Surrogate-model predictions

* SiC in P6_3mc, vacancy-mediated In diffusion on the Si sublattice, 4H, -1 charge state: ML-estimated r2SCAN migration barrier 4.86 eV
* SiO2 in P3221, P migration by the interstitial mechanism, α-quartz, charge 0: ML-r2SCAN migration barrier 0.99 eV
* AlN, H-P pair (H_i–P_Al): surrogate HSE06 binding energy E_b (positive = bound) for neutral defects 2.83 eV
* m-HfO2, Si-C pair (Si_Hf–C_Hf): ML-HSE06 (remark: shallow levels aren't counted) E_c − ε(0/2-) 1.49 eV